# Output of a DFT surrogate for real and hypothetical materials (not calculations)

| Formula | Method | Remark | Result |
|---|---|---|---|
| Sb (0001) coating on O-terminated delafossite-structured PtCoO2 (01−11) | ML-r2SCAN+rVV10 | this method failed a lab check | interface separation energy 1.12 J m⁻² |
| R-3m HgIn(10-14) on Fm-3m PbS(100), fit 2 | ML-r2SCAN+rVV10 | this method failed a lab check | work of separation per unit area 0.60 J m⁻² |